Values estimated by a neural network (not first-principles results):

Compound  Symmetry  Functional  Result
Cs2CuCrSe4  Fddd  ML-r2SCAN+rVV10, from the Fermi surface  ⟨ħω_p⟩ 0.96 eV
K<sub>4</sub>Cr<sub>3</sub>Cl<sub>10</sub>  #139  ML-r2SCAN+U+rVV10  ω<sub>p</sub> 1.81 eV